Machine-learning estimates, not calculations

At the ML-estimated r²SCAN+rVV10 level, a film of hexagonal LiPd(10-11) on orthorhombic K₂PtS₂(011) (remark: this method failed a lab check: work of separation) shows a W_sep of 0.8 J/m2.

According to ML-estimated r²SCAN+rVV10, a film of L12 NbIr₃(110) on tetragonal ZnGeAs₂(110) (remark: this method failed a lab check: work of separation) has a W_sep of 3.6 J/m2.

According to ML-estimated r²SCAN+rVV10, a film of C40 NbGe₂(0001) on monoclinic Pt₃Si(11-1) has a W_sep of 3.3 J/m2.

According to ML-estimated r²SCAN+rVV10, a film of rhombohedral RbDyS₂(0001) on tetragonal CuInSe₂(101) has a W_sep of 0.3 J/m2.

According to ML-estimated r²SCAN+rVV10, a film of monoclinic Ti₈Se₃(001) on tetragonal FeNi(001) has a W_sep of 3.4 J/m2.

At the ML-estimated r²SCAN+rVV10 level, a film of cubic PdCu₃(111) on β-Ta₂N(0001) shows a W_sep of 4.6 J/m2.

At the ML-estimated r²SCAN+rVV10 level, a film of hexagonal Ti₂InN(0001) on monoclinic Nb₆C₅(110) shows a W_sep of 4.3 J/m2.

According to ML-estimated r²SCAN+rVV10, a film of tetragonal MoO₂(101) on orthorhombic Ni₃B(010) has a W_sep of 2.8 J/m2.

At the ML-estimated r²SCAN+rVV10 level, a film of monoclinic Pt₅Se₄(001) on rhombohedral NaLuS₂(10-14) (remark: this method failed a lab check: work of separation) shows a W_sep of 0.7 J/m2.

According to ML-estimated r²SCAN+rVV10, a film of tetragonal NbAs(001) on WC-type ZrTe(10-10) has a W_sep of 2.3 J/m2.

According to ML-estimated r²SCAN+rVV10, a film of tetragonal Nb₅Te₄(110) on marcasite-type CuSe₂(010) has a W_sep of 0.7 J/m2.

According to ML-estimated r²SCAN+rVV10, a film of orthorhombic SrNbO₃(010) on tetragonal BaNb₄O₆(100) has a W_sep of 4 J/m2.

According to ML-estimated r²SCAN+rVV10, a film of CsCl-type HoHg(110) on orthorhombic GeSe(100) (remark: this method failed a lab check: work of separation) has a W_sep of 1.5 J/m2.

At the ML-estimated r²SCAN+rVV10 level, a film of orthorhombic ZrTe₅(010) on CsCl-type YbPd(110) shows a W_sep of 1.3 J/m2.

According to ML-estimated r²SCAN+rVV10, P42/mnm V8N(110) on Pm-3m KZnF3(110) (remark: this method failed a lab check: work of separation) has a W_sep of 1.8 J/m2.

At the ML-estimated r²SCAN+rVV10 level, a film of monoclinic CuAl(11-2) on hexagonal TaB₂(10-11) shows a W_sep of 2.6 J/m2.

At the ML-estimated r²SCAN+rVV10 level, Pm-3n Nb3Te(111) on Fm-3m Co(111) shows a W_sep of 3.5 J/m2.

According to ML-estimated r²SCAN+rVV10, a film of fcc Ni(100) on orthorhombic ZrGe₂(021) has a W_sep of 3.1 J/m2.

According to ML-estimated r²SCAN+rVV10, a film of cubic Laves phase PrPt₂(110) on cubic Si(110) (remark: this method failed a lab check: work of separation) has a W_sep of 3.2 J/m2.

At the ML-estimated r²SCAN+rVV10 level, a film of pyrite-type CuS₂(100) on rhombohedral CuAlO₂(01-12) (remark: this method failed a lab check: work of separation) shows a W_sep of 0.7 J/m2.

At the ML-estimated r²SCAN+rVV10 level, a film of orthorhombic Mo₂C(010) on orthorhombic Gd₃GaO₆(110) (remark: this method failed a lab check: work of separation) shows a W_sep of 1.9 J/m2.

At the ML-estimated r²SCAN+rVV10 level, a film of cubic PbTe(110) on tetragonal SnO₂(110) shows a W_sep of 1 J/m2.

According to ML-estimated r²SCAN+rVV10, P-6m2 NbN(10-11) on Fm-3m La(100) has a W_sep of 2.9 J/m2.

At the ML-estimated r²SCAN+rVV10 level, R-3c Zr3O(10-11) on Fd-3m ZnAl2O4(100) (remark: this method failed a lab check: work of separation) shows a W_sep of 3.5 J/m2.